# Predictions of a model fitted to DFT (not simulated directly)

We ran an ML model of the study of adsorption in HSE06+D4 (starting from r2SCAN's structures) on the intermetallic CrIr3Zn12 (0001) surface (space group P-6m2, hexagonal) and found that its Cl adsorption energy (HSE06+D4) is -1.28 eV.